Estimates from a network trained on simulations for real and hypothetical materials (not first-principles results).

monolayer WSi2N4 on Ni(111) was studied in ML-r²SCAN+rVV10, where its unrelaxed work of separation W$_{sep}$ equals 0.51 J/m². Within ML-r²SCAN+rVV10, CsAgCdBr4 [P21/m] is found to have a hole effective mass of 1.55 m_e. amorphous Ge17Si9Ga56Se18 was studied in ML-HSE06 (remark: a learned potential made the glass), where its estimated band gap E$_{g}$ excluding band-tail states equals 1.86 eV. Within ML-r²SCAN+rVV10, Bi$_{3}$Tl [R-3m, No. 166] is found to have a modulus of rigidity (G) of 11.9 GPa. Within ML-r²SCAN+rVV10, Sn$_{4}$Cd$_{3}$ZnNa$_{8}$S$_{16}$ [Cm, No. 8] is found to have a hole effective mass of 2.04 m_e. Tl$_{8}$Li$_{7}$NaSeS$_{7}$ [P3m1, No. 156] was studied in ML-r²SCAN and r²SCAN+rVV10, where its ε(0) equals 23.6. TaAl$_{2}$Ga$_{6}$LiN$_{10}$ [R3m, No. 160] was studied in ML-r2SCAN, where its compression modulus equals 189 GPa. Within ML-r²SCAN+rVV10 with HSE06 band edges, the orthorhombic Li$_{2}$PdO$_{2}$(001)/cubic Cu$_{3}$NbS$_{4}$(110) heterointerface is found to have a valence band discontinuity ΔE$_{v}$ (positive if higher in Li$_{2}$PdO$_{2}$) of -0.22 eV. Within ML-r²SCAN+rVV10 with HSE06 band edges, the tetragonal BaTe$_{3}$(100)/trigonal SiO$_{2}$(01-11) heterointerface is found to have a valence band discontinuity ΔE$_{v}$ (positive if higher in BaTe$_{3}$) of 3.92 eV. amorphous Al85Ti15 oxynitride with 31% N was studied in ML-r²SCAN with HSE06's shift (remark: a learned potential made the glass; this method failed a lab check), where its estimated Tauc-plot optical bandgap equals 3.71 eV. monolayer Bi2Te3 on W(100) was studied in ML-r²SCAN+rVV10 with HSE06 band edges (remark: this method failed a lab check), where its E$_{c}$ − E$_{F}$ at the interface equals -0.59 eV. The (10-10) surface of Mn3V3Zn2Ge10Mo2 [P63/mmc] was studied in ML-r2SCAN, where its work function Φ equals 4.50 eV. Within ML-r²SCAN+rVV10 with HSE06 band edges, the Ru(0001)–WSSe monolayer (Se side down) interface (remark: this method failed a lab check) is found to have an E$_{c}$ − E$_{F}$ at the interface of 0.98 eV. Within ML-r²SCAN+rVV10, Sr3Ca3Sb2As2 [P3m1] is found to have a compression modulus of 38.0 GPa. Within ML-r2SCAN, the (010) face of MoNbTi$_{2}$C$_{5}$ [Imm2, No. 44] is found to have a work function Φ of 4.14 eV. Cs3CaCe2S6 [C2/m] was studied in ML-r²SCAN+rVV10, where its ΔH$_{f}$ equals -2.06 eV atom⁻¹. Within ML-r2SCAN, ZrHfY$_{3}$RbO$_{9}$ [P2$_{1}$/m, No. 11] is found to have a ΔH$_{f}$ of -3.62 eV atom⁻¹. HgNa [P-1, No. 2] was studied in ML-r2SCAN, where its modulus of rigidity (G) equals 7.5 GPa. Within ML-r²SCAN+rVV10, OsSn$_{4}$Ti$_{3}$O$_{16}$ [Pmmm, No. 47] is found to have an estimated bandgap energy of 0.48 eV. Within ML-r²SCAN+rVV10, ordered Ca$_{0.75}$Ba$_{0.25}$Te [Pm-3m, No. 221] (remark: without LO-TO splitting) is found to have a highest Γ-point phonon frequency of 174 cm⁻¹. amorphous La41P39Zr20 oxide was studied in ML-r²SCAN+rVV10 (remark: a learned potential made the glass), where its density equals 4.81 g cm⁻³. Bi$_{2}$MgCaSr [P-1, No. 2] was studied in ML-r2SCAN, where its ε(0) equals 19.2. PdVTi$_{3}$ [C2/m, No. 12] was studied in ML-r2SCAN, where its ΔH$_{f}$ equals -0.22 eV atom⁻¹. SnCsSbTe$_{3}$ [P3m1, No. 156] was studied in ML-r²SCAN+rVV10, where its hole effective mass equals 0.56 m_e.